Properties predicted by machine learning for possibly hypothetical materials (not calculations):

Sr$_3$GeSe$_4$ (space group No. 25) by ML-r2SCAN -> mean κ$_{lat}$ at 300 K with no phonon–isotope scattering (r2SCAN phonon BTE) 2.18 W/mK
fcc Ga, dilute Ni solute by ML-r2SCAN -> solution energy referenced to the solute's elemental chemical potential -0.33 eV
YHf$_3$Be$_4$Sn$_3$Si (space group No. 65) by ML-PBEsol -> resistivity ρ at 300 K 20.3 micro-ohm cm
Ca$_{11}$Ga$_7$(111) slab (space group No. 225) by ML-r2SCAN -> WF 2.89 eV
Eu(OK)3 (space group P63/m) by ML-r2SCAN (remark: without LO-TO splitting) -> highest-frequency Γ mode without LO–TO splitting 475 1/cm
Ba$_7$PdGa$_{16}$Te$_{16}$Se$_{16}$(001) slab (space group No. 3) by ML-r2SCAN -> specific surface energy 0.36 J/m²
TbSb$_3$Te$_6$(10-1) slab (space group No. 11) by ML-r2SCAN+rVV10 -> specific surface energy 0.26 J/m²
La$_3$Ta$_6$ZnS$_6$O (space group No. 38) by ML-r2SCAN -> bulk elastic modulus 131 GPa
NaCdBr$_5$ (space group No. 62) by ML-HSEsol (remark: without LO-TO splitting) -> highest-frequency Γ mode without LO–TO splitting 232 1/cm
MnNiCuGa (space group F-43m), Mn and Ga on each other's sites, charge: 0 by ML-r2SCAN -> swap energy ΔE$_{swap}$ for two nearby atoms 0.53 eV
MgIn2SnAs4 (space group I-42m), interstitial H by ML-r2SCAN+rVV10 with HSE06 band edges (remark: further charges may be stable) -> charge-state transition level (1+/0) referenced to the VBM 0.88 eV
Cs2SeCl4 (space group I4/mmm) by ML-HSE06 with spin-orbit coupling -> predicted bandgap 3.45 eV
Y$_3$Nb$_2$Sn$_3$(0001) slab (space group No. 193) by ML-r2SCAN -> WF 3.34 eV
Zn$_2$S$_3$Cu$_2$(001) slab (space group No. 139) by ML-r2SCAN -> specific surface energy 0.32 J/m²
magnesium niobium zinc boride (Mg7Nb5ZnB3) (space group F-43m) by ML-r2SCAN -> modulus of elasticity in shear 62 GPa
TbZn (100)/rhombohedral InSe (0001) by ML-r2SCAN+rVV10 with HSE06 band edges (remark: this method failed a lab check; 4f levels left out) -> n-SBH 0.70 eV